Estimated by a model fitted to DFT

Within ML-estimated r²SCAN+rVV10, hexagonal WN (0001) deposited on SiO₂ (101) (P4₁2₁2) (remark: this method failed a lab check: work of separation) is found to have a work of separation of 2.79 J m-2. tetragonal BaNb₄O₆ (100) deposited on orthorhombic LaAsTe (001) was studied in ML-estimated r²SCAN+rVV10 (remark: this method failed a lab check: work of separation), where its work of separation equals 2.06 J m-2. Within ML-estimated r²SCAN+rVV10, cubic Fe₄N (100) deposited on monoclinic NbTe₂ (201̄) is found to have a work of separation of 1.83 J m-2. Within ML-estimated r²SCAN+rVV10, tetragonal CuAu (101) deposited on perovskite Ti₃AlN (110) is found to have a work of separation of 3.73 J m-2. monoclinic Pd₅B₂ (201) deposited on MAX-phase V₂GaC (0001) was studied in ML-estimated r²SCAN+rVV10, where its work of separation equals 4.61 J m-2. Within ML-estimated r²SCAN+rVV10, orthorhombic Ca₂SnO₄ (010) deposited on trigonal MgBr₂ (0001) is found to have a work of separation of 0.32 J m-2. Within ML-estimated r²SCAN+rVV10, D022 NbGa₃ (112) deposited on cubic LaRh₂ (110) is found to have a work of separation of 3.13 J m-2. Pnma TiSi(210) on Pm-3m AuZn(110) was studied in ML-estimated r²SCAN+rVV10, where its work of separation equals 2.22 J m-2. cubic Mo₃Si (111) deposited on fcc Pb (100) was studied in ML-estimated r²SCAN+rVV10, where its work of separation equals 2.39 J m-2. Within ML-estimated r²SCAN+rVV10, I4/mmm TiH2(101) on P4/nmm NdSF(001) (remark: this method failed a lab check: work of separation) is found to have a work of separation of 0.98 J m-2. Within ML-estimated r²SCAN+rVV10, face-centered cubic Ag (100) deposited on PbFCl-type LaSF (001) (remark: this method failed a lab check: work of separation) is found to have a work of separation of 0.91 J m-2. cubic TaC (100) deposited on tetragonal BiOBr (001) was studied in ML-estimated r²SCAN+rVV10 (remark: this method failed a lab check: work of separation), where its work of separation equals 0.57 J m-2.